Estimates, from a fitted model

Each compound, then its ML-estimated elastic constant C12 [GPa]
NbVCr | 159
Mn3O12Sc2Si3 | 106
Al0.8Co6.32Mo0.044W0.836 | 168
Cl3O12Tm | 19.3
TiB1.38Ga0.59 | 86
V0.9Cr0.1 | 124
KDyO2 | 57
DySi2Pt0.05Ni9.95 | 134
SrO0.9C0.1 | 44.2
Ti3C | 98
Ga0.7Mo0.3 | 103
CoSi5 | 77
Zn0.74Fe0.18Mg0.08Al1.98Y0.02O4 | 168
MnSi2 | 71
DyN2Pb | 88
Sc3Sn | 47.1
Ba0.92Sr0.08ZnSn | 19.4
Cs4La2Ag3ICl12 | 17.2
Zr2CrIO7 | 89
Mo0.5Co0.5 | 196
CrN2 | 165
CoBrF | 36.7
GaCuW | 150
InSbS4 | 14.4
Ba3IrO5 | 73
Mn3.34Sn0.66 | 53
Re2Pt | 244
Mo3Sb5.8Te1.2 | 74
Nb11.99Co1.01 | 138
SbF5 | 6.3
Ba3Eu2Br3F7 | 31.9
RbSrTlSbF9 | 21.8